ML estimates for known or invented materials (not simulated directly)

With ML-DFT (r2SCAN), we obtain for YMg5Pt2 (space group Immm) an estimated bandgap of 0.0 eV.